Surrogate-model predictions

compound, symmetry, case, method, result
β-Ga2O3, -, interstitial F atom next to the O_i defect, surrogate HSE06, binding energy (positive if they attract) (between neutral defects) 1.11 eV
α-quartz SiO2, -, Ge_Si-Sc_Si complex, ML-HSE06, reaction energy gain for Ge_Si(0) + Sc_Si(0) → Ge_Si–Sc_Si(0) 0.11 eV
zinc-blende SiGe, F-43m, "complex of gold replacing a silicon atom and a vacancy on the silicon site, an ordered alloy", ML-HSE06, energy released by the reaction Au_Si(-2) + v_Si(-1) → Au_Si–v_Si(-3) 0.24 eV
m-HfO2, -, Al_Hf-O_i pair, estimated HSE06, binding energy (positive if they attract) (Al_Hf(-1) + O_i(-2) → Al_Hf–O_i(-3)) 0.03 eV
cubic GaAs, -, O on As's site next to O on As's site, ML-HSE06, binding energy for O_As(+1) + O_As(+1) → O_As–O_As(+2) 0.16 eV
monoclinic ZrO2, -, Ba on Zr's site next to Cl on O's site, ML-predicted HSE06, equilibrium binding energy at mid-gap 1.1 eV
InGaZnO4, P2/m, "substitutional Zn on the Ga site adjacent to substitutional Be on the Ga site, an ordered alloy", ML-predicted HSE06, binding energy for E_F pinned at mid-gap -0.34 eV
CuAu-I ordered InGaAs2, P-4m2, "Mo at a Ga site paired with a Te atom occupying an As site, an ordered alloy", surrogate HSE06, charge-conserving binding energy for Mo_Ga(+1) + Te_As(+1) → Mo_Ga–Te_As(+2) -0.22 eV